C₈H₁₆P₆O₆Cr₂ (P-1) by ML-HSE06 => estimated energy gap 3.54 eV
melt-quenched amorphous 48.7Nb2O5·13.7Al2O3·29.1MgO·8.5La2O3 by ML-r²SCAN+rVV10 (remark: a learned potential made the glass) => formation energy relative to the pure elements -3.03 eV/atom